# Properties predicted by machine learning for materials that may not exist (not simulated directly)

At the ML-r²SCAN level, melt-quenched amorphous Ga22.4Al19.8O46.8N11 (remark: a learned potential made the glass) shows an estimated band gap Eg including band-tail states of 2.80 eV.

At the ML-r²SCAN level, RaSi4O9 [P4122] shows a static dielectric constant ε0 of 8.0.

At the ML-r2SCAN+rVV10 level, the TiN(100)/monolayer ZrSe2 contact shows an energy per unit area to separate the interface into unrelaxed slabs of 1.00 J/m2.

At the ML-r2SCAN+rVV10 with HSE06 band edges level, the CuPd(110)/KCl(110) interface shows a Schottky barrier Φn of 2.83 eV.

At the ML-HSE06 level, the (10-1) surface of Mg2P2O7 [P21/c] (from the bulk band edges) shows a VBM depth below vacuum of 8.64 eV.

According to ML-r²SCAN, crystalline Mo3NbN4 on amorphous Al2O3 (remark: a learned potential made the glass) has a work per unit area to separate the interface without relaxation of 1.53 J/m2.

At the ML-r2SCAN on a learned potential's paths level, Ge hopping between interstitial positions in orthorhombic Mn5Ga3Ge2 [Cmcm, #63] (path: the easiest) shows a migration energy barrier of 0.55 eV.

At the ML-r2SCAN+U+rVV10 and HSE06 level, Ba4Fe4O11 [P1] shows a static dielectric constant ε0 of 20.9.

At the ML-r2SCAN+rVV10 level, monoclinic ScAsSe3 [Pc, #7] (temperature: 300) shows an isotope-pure κph at T = 300 K, averaged over directions (BTE, r2SCAN) of 2.48 W/(m·K).

According to ML-r²SCAN, the (120) surface of YMgRu [P21/c] has a surface energy γ of 1.14 J/m2.

According to ML-r2SCAN+rVV10, without spin-orbit coupling, averaged at 300 K, over all directions, Al6Ag6Te9Mo7OsSe19 [P-1] has an average hole effective mass of 1.56 m₀.

At the ML-r2SCAN+rVV10 with HSE06 band edges level, HfZrO4(101) [P-1] [baddeleyite (-101)] with a Zn(0001) [P63/mmc] overlayer (remark: this method failed a lab check) shows a Schottky barrier Φn of 1.48 eV.

At the ML-r²SCAN level, tetragonal La2Pa3Si4SnPt3 [P-4m2, #115] shows a rigidity modulus of 48.2 GPa.

At the ML-r²SCAN level, B2 LuAg shows a ρ(300 K) of 15.3 micro-ohm cm.

According to ML-HSE06, triclinic C18H12N2O6 [P-1, #2] has an estimated Eg of 2.94 eV.

At the ML-r2SCAN with HSE06 band edges level, MgEr on Si(001) (remark: this method failed a lab check; 4f levels left out) shows a Schottky barrier Φn of 0.09 eV.

At the ML-r2SCAN+rVV10 level, the (101) face of orthorhombic Nd2InN3 [Pnma, #62] (remark: 4f levels left out) shows a VBM depth below vacuum of 3.44 eV.

At the ML model of the study of a defect (r2SCAN, against HSE06's band edges) level, the point defect Al_Ge in orthorhombic Ag2CdGeS4 [Pna21, #33] (remark: further charges may be stable) shows an E_f(defect) at EF = (EV + EC)/2 for the most favorable chemical potentials of 0.30 eV.

At the ML-r2SCAN+rVV10 level, melt-quenched amorphous Si19.3Al9.8Zn8.7O62.1 (remark: a learned potential made the glass) shows an E of 79 GPa.

At the ML-r2SCAN with HSE06 band edges level, the α-Ga2O3(11-20)–NbB2 interface (remark: this method failed a lab check) shows a Schottky barrier Φn of 0.49 eV.

According to ML-r2SCAN+rVV10, the (001) face of monoclinic Mg3TiSe5 [P21/m, #11] has a surface energy γ of 0.46 J/m2.

According to ML-HSEsol, monoclinic Hf4NbC4N [C2/m, #12] has an estimated Eg of 0.00 eV.

According to ML-r²SCAN, hexagonal Hf6MnIn2 [P-62m, #189] has a bulk modulus B of 107 GPa.

According to ML-r²SCAN, rhombohedral LaBPd3Pt [R3m, #160] has an estimated Eg of 0.00 eV.